B₃InN₄ (Cm), interchange of one In atom and one B atom, charge: 0
functional: ML-r²SCAN
energy to exchange two nearby atoms: 1.65 eV